Approximate values from a learned model for real and hypothetical materials:

## Ca3Co2GaN2 (P-4m2)
ML-DFT-r2SCAN results
magnitude of the spin polarization at the Fermi level: 0.3 %